To the reader: each result here is what a machine-learned model estimates the named functional would give, not a calculation or measurement. Some random noise has been added.

Evaluating the segregation energy per dopant atom for an interface between tungsten disilicide and silicon(001) containing the Ru_i defect (remark: an idealized interface) with ML-r²SCAN gives -2.8 eV.
For a single tungsten interstitial at the buried interface of TaNi₂ (relaxed from COD 1522278)-covered germanium(111) (remark: an idealized interface), the ML-r²SCAN segregation energy (best interface site versus semiconductor bulk, negative values favour pile-up) is -3.5 eV.
Turning to substitutional carbon where strontium meets silicon(110) (remark: an idealized interface), the ML-r²SCAN best-site segregation energy (interface minus semiconductor interior) amounts to about -1.1 eV.
Our ML-r²SCAN estimate of the best-site segregation energy (interface minus semiconductor interior) for the amorphous Nb₀.₉Ti₀.₁O₂.₄₅/SiGe(001) heterointerface hosting tellurium on a host lattice site (remark: an idealized interface; a learned potential made the glass) is about -2.34 eV.
